{"formula": "AsCdGeP", "sg": "C2/c, #15", "xc": "ML-r2SCAN+rVV10", "remark": "without LO-TO splitting", "highest optical phonon frequency at Γ [cm^-1]": 365}
{"formula": "Hf5Ge3(10-10) [P63/mcm]/KF(100) [Fm-3m] Schottky contact", "xc": "ML-r2SCAN+rVV10 with HSE06 band edges", "remark": "this method failed a lab check", "barrier height Φ_Bn [eV]": 0.62}
{"formula": "apatite-type As3Ba5FO12", "xc": "ML-r2SCAN meta-GGA", "conduction-band effective mass [mₑ]": 0.48}
{"formula": "amorphous SiO2–HfO2 dielectric stack incorporating a layer of Ba–Zr–O with cation fractions of 75% Ba and 25% Zr", "xc": "ML-r2SCAN meta-GGA", "remark": "a learned potential made the glass; this method failed a lab check; the HfO2 is largely crystalline", "ΔV_th [V]": -1.134}
{"formula": "silicon calcium yttrium oxide glass (Ca/(Si+Ca+Y) = 0.25, Y/(Si+Ca+Y) = 0.12)", "xc": "ML-r2SCAN with HSE06's shift", "remark": "a learned potential made the glass; this method failed a lab check", "estimated Tauc gap [eV]": 6.56}
{"formula": "CdO5SiV", "sg": "P1, #1", "xc": "ML-HSE06 hybrid DFT", "estimated E_g [eV]": 2.81}
{"formula": "P21/c BaO2H2(10-1) on P4mm BaTiO3(100)", "xc": "ML-r2SCAN+rVV10", "remark": "this method failed a lab check", "work of separation [J/m^2]": 1.46}
{"formula": "NTi2Zr", "sg": "C2/m, #12", "xc": "ML-r2SCAN meta-GGA", "K_0 [GPa]": 144}
{"formula": "zircon-type ErO4P", "case": "O-site F (F_O), in the growth that favours it most", "xc": "ML-r2SCAN with HSE06 band edges", "remark": "further charges may be stable", "defect formation energy E^f for a mid-gap Fermi level [eV]": 1.52}
{"formula": "ZrNCl monolayer in contact with Td-WTe2", "xc": "ML-r2SCAN+rVV10 with HSE06 band edges", "remark": "this method failed a lab check", "barrier height Φ_Bn [eV]": 0.21}
{"formula": "aluminum scandium silicon oxide glass (Sc/(Al+Sc+Si) = 0.28, Si/(Al+Sc+Si) = 0.27)", "xc": "ML-r2SCAN meta-GGA", "remark": "a learned potential made the glass", "energy of formation (E_form) [eV atom⁻¹]": -3.22}
{"formula": "CsF2", "sg": "C2/c, #15", "xc": "ML-r2SCAN meta-GGA", "estimated E_g [eV]": 2.41}